formula, symmetry, method, energy of formation [eV/atom]
Ba2Ca2SiSn7, "Amm2, #38", ML-DFT (r2SCAN), -0.50